At the ML-r²SCAN+rVV10 with HSE06 band edges level, R-3m PdCoO2 (0001) on I-42d CdSnAs2 (100) (remark: this method failed a lab check) shows an n-type SBH of -0.2 eV.

At the ML-r²SCAN with HSE06 band edges level, a Fe dopant on a Si site in wurtz-stannite Cu2CdSiSe4 (remark: further charges may be stable) shows a (0/-) acceptor level above the valence band of 0.5 eV.

At the ML-r²SCANh level, Ga5Tl5Sb8P2 in P2 (remark: without LO-TO splitting) shows an ω_max(Γ) of 339 1/cm.

According to ML-r²SCAN+rVV10, Fm-3m Mg2Si(111) on I41/amd GdVO4(100) (remark: this method failed a lab check) has a separation work of 0.8 J m⁻².

According to ML-r2SCAN meta-GGA, SrZrIn2S6 in R-3 has a predicted bandgap energy of 2.1 eV.

According to ML-r2SCAN meta-GGA, a neutral missing Ni atom in ZnCuNiPd in P4/m, #83 (Ni-rich) has a formation energy of 0.9 eV.

According to ML-r²SCAN+rVV10, Fd-3m Ge (110) grown on I4/mcm CuAl2 (211) (remark: this method failed a lab check) has a separation work of 2.0 J m⁻².

According to ML-r²SCAN+rVV10, RbLi6At2I3Br2 in P2_1, #4 has a hole mass of 2.0 m0.

According to ML-r²SCAN+rVV10, Ti (0001) on top of anti-CdI2-type Ta2C (01−11) (remark: this method failed a lab check) has an ideal work of separation (W_sep) of 4.6 J m⁻².

At the ML-r2SCAN meta-GGA level, the (201) facet of Ti4RhIr in C2/m, #12 shows a workfunction of 3.6 eV.

At the ML-r2SCAN meta-GGA level, paired Nb-on-La and La-on-Nb antisites in La2NbIn9 in P4/mmm, #123 (charge: 0) shows a site-exchange energy for two neighboring atoms of 1.4 eV.

According to ML-r²SCAN+rVV10, CoSi3O8 in R-3m, #166 (at 300 K) has an isotope-pure lattice thermal conductivity (LTC) of 36 W/m·K.

According to ML-r2SCAN meta-GGA, dilute-limit Co incorporation in zirconium (Zr) in P6_3/mmc, #194 has an enthalpy of solution from the pure element of 1.0 eV.

According to ML-r2SCAN meta-GGA, Ni5HgP in P4/mmm, #123 has a free-carrier plasma frequency of 3.8 eV.

At the ML-r²SCAN with HSE06 band edges level, Zn on Se's site in Zn2OSe in I-42d (remark: further charges may be stable) shows a (+/0) donor level above the valence band of 1.6 eV.

According to ML-r2SCAN meta-GGA, Bi2As2SN4O in Cm, #8 has a predicted bandgap energy of 1.5 eV.

According to ML-r2SCAN meta-GGA, the (11-20) facet of elemental tantalum (Ta) in P6_3/mmc, #194 has a workfunction of 3.9 eV.

At the ML-RPBE level, the (110) surface of TaNi3 in Fm-3m shows a DFT-RPBE adsorption energy E_ads of H of -0.6 eV.

At the ML-r²SCAN+rVV10 level, Y2S2ICl in Pmm2, #25 shows a hole mass of 0.8 m0.

At the ML-r²SCAN with HSE06 band edges level, the P self-interstitial in In3PTe3 in Cc, #9 (in the growth that favours it most) (remark: further charges may be stable) shows a formation energy with the Fermi level at midgap of 2.0 eV.

According to ML-r2SCAN meta-GGA, crystalline Ti3Pt on amorphous Al2O3 (remark: a learned potential made the glass) has an unrelaxed work of separation of 3.9 J m⁻².

At the ML-r²SCAN+rVV10 level, amorphous Si55Al22Mg14B9 oxynitride with 72% N (remark: a learned potential made the glass) shows an energy of formation from the elements of -1.6 eV per atom.

At the ML-HSE06 hybrid DFT level, RbTi2N3 in P-3m1, #164 shows an optical permittivity ε_opt of 8.

According to ML-r2SCAN meta-GGA, CuRe3 in Pm-3m, #221 has a formation energy from the elements of 0.2 eV per atom.

At the ML-r2SCAN meta-GGA level, KNa10Mg2P5 in P1, #1 shows a conduction-band effective mass of 0.20 m0.

According to ML-r²SCAN+U, Fe2ThO5 in C2/c, #15 has a hole mass of 2.8 m0.

At the ML-r2SCAN meta-GGA level, the a-SiO2/a-HfO2 heterostructure with a ternary oxide interlayer of 75 cation% Ag and 25 cation% Ca (remark: a learned potential made the glass; this method failed a lab check; the HfO2 is largely crystalline) shows a ΔVT of -0.98 V.

At the ML-r²SCAN+rVV10 with HSE06 band edges level, a P6_3mc CdSe (11-20)/R3m GeTe (11-20) stack shows a valence band lineup (CdSe measured from GeTe) of -1.3 eV.

According to ML-r2SCAN meta-GGA, the (01-18) facet of Y2Pu2P3 in R-3m, #166 has a workfunction of 3.1 eV.

According to ML-HSE06 hybrid DFT, MgBe4O5 in Imma has a predicted bandgap energy of 7.5 eV.

According to ML-r²SCAN+rVV10 with HSE06 band edges, P6_3/mmc Ho (10-10) on Pmn2_1 Te2SO7 (010) (remark: this method failed a lab check; 4f levels left out) has an n-type SBH of 2.1 eV.

According to an ML model of a dielectric-dependent hybrid+SOC, the interface of β-Ga1.25Al0.75O3 with β-Ga0.5Al1.5O3, coherently strained to (010)-oriented β-Ga2O3 (remark: this method failed a lab check) has a conduction band lineup (β-Al1.5Ga0.5O3 measured from β-Al0.75Ga1.25O3) of 0.7 eV.